Properties predicted by machine learning for possibly hypothetical materials (not calculations)

Within ML-TASK, KZnGa3P4 (P3m1) is found to have an estimated electronic band gap of 1.58 eV.

Within an ML model of a dielectric-dependent hybrid with spin–orbit coupling, the junction between β-AlGa$_{0.5}$In$_{0.5}$O$_3$ and β-Ga$_{1.75}$In$_{0.25}$O$_3$, pseudomorphic on β-Al$_{0.25}$Ga$_{1.75}$O$_3$(001) (remark: this method failed a lab check) is found to have a valence band offset of the first layer with respect to the second layer of 0.02 eV.

The (10-18) surface of AgCdZnZr3 (P-3m1) was studied in ML-r²SCAN+rVV10, where its E$_{vac}$ − E$_F$ equals 3.92 eV.

Within ML-HSE06, Cs$_4$Li$_3$Pa$_3$Ge$_2$Cl$_{26}$ (P$\bar{1}$) is found to have an estimated electronic band gap of 3.20 eV.

Within ML-r²SCAN+rVV10 with HSE06 band edges, Cmcm YGe3(021) on Fm-3m CaSe(100) (remark: this method failed a lab check) is found to have a Schottky barrier height for electrons of 1.39 eV.

Mn$_2$AlRh (P4/mmm) was studied in ML-r2SCAN, where its estimated electronic band gap equals 0.00 eV.

Within ML-r²SCAN with hybrid band edges, amorphous Nd2Zn2O5 on 3C-SiC (remark: a learned potential made the glass; this method failed a lab check; 4f levels left out) is found to have an electron injection barrier of 1.55 eV.

Within ML-HSE06, Cs6Ca9Mn10V3Cl50 (Imma) is found to have an estimated electronic band gap of 3.39 eV.

La$_2$TiWO$_8$ (P$\bar{1}$) was studied in ML-r2SCAN, where its ε(0) equals 20.9.

Within ML-r²SCAN with HSE06's shift, Mg-Sr-Al-O glass (cation ratio Mg:Sr:Al = 43:35:22) (remark: a learned potential made the glass; this method failed a lab check) is found to have an estimated E$_{Tauc}$ of 4.44 eV.

Within ML-r²SCAN+D3, germanium-selenium-sulfur glass (43 at.% Ge, 10 at.% Se and 47 at.% S) (remark: a learned potential made the glass) is found to have an estimated electronic band gap ignoring tail states of 1.90 eV.

Within ML-r²SCAN+rVV10, Si-Mg-B-O glass (cation ratio Si:Mg:B = 56:22:22) (remark: a learned potential made the glass) is found to have a modulus of elasticity of 64 GPa.